Machine-learning estimates for real and hypothetical materials (not first-principles results)

With ML-HSE06, we obtain for LiKS₂O₇(001) surface in P1̄, No. 2 (from the bulk band edges) an ionization potential of 8.67 eV.

Calculations on Zn₂Ag₂Ca₃P₄(011̄3) surface in P3̄m1, No. 164 (from the bulk band edges) with ML-r²SCAN yield an ionization potential of 3.30 eV.

Calculations on Sr₂VO₄(100) surface in C2/c, No. 15 (from the bulk band edges) with ML-r²SCAN+U yield an ionization potential of 2.36 eV.

With ML-HSE06, we obtain for the (11-20) surface of In2TeS in P3m1 (from the bulk band edges) an ionization potential of 5.14 eV.

With ML-r²SCAN, we obtain for the (101) surface of K6Ni3Sb2P4 in Cmcm (from the bulk band edges) an ionization potential of 2.85 eV.

Calculations on the (02-1) surface of KRbGd4AlInS8 in P-1 (from the bulk band edges) with ML-HSE06 yield an ionization potential of 4.22 eV.

Calculations on the (110) facet of indium monosulfide (InS) in I4/mcm, No. 140 (from the bulk band edges) with ML-HSE06 yield an ionization potential of 4.74 eV.

Calculations on GaBiO₃(112̄0) surface in R3c, No. 161 (from the bulk band edges) with ML-HSE06 yield an ionization potential of 7.35 eV.

With ML-HSE06, we obtain for Cu₂BaSe₂(101) surface in I4/mmm, No. 139 (from the bulk band edges) an ionization potential of 4.69 eV.

Calculations on the (110) surface of BeAs2 in I4122 (from the bulk band edges) with ML-r²SCAN+rVV10 yield an ionization potential of 5.14 eV.

With ML-HSE06, we obtain for VAuO₄(101) surface in C2/c, No. 15 (from the bulk band edges) an ionization potential of 8.55 eV.

Calculations on BaB₄S₇(010) surface in Pmn2₁, No. 31 (from the bulk band edges) with ML-HSE06 yield an ionization potential of 5.96 eV.

With ML-r²SCAN, we obtain for C₁₂H₁₂CoN₁₀O₂(010) surface in P2₁/c, No. 14 (from the bulk band edges) an ionization potential of 5.25 eV.

Calculations on BiLa₃O₇(011) surface in Cmcm, No. 63 (from the bulk band edges) with ML-HSE06 yield an ionization potential of 6.62 eV.

With ML-HSE06, we obtain for NbMg₂N₃(100) surface in C2/c, No. 15 (from the bulk band edges) an ionization potential of 4.43 eV.

Calculations on Sn₂InCuPt₂Hf₃(0001) surface in P3m1, No. 156 (from the bulk band edges) with ML-r²SCAN yield an ionization potential of 4.23 eV.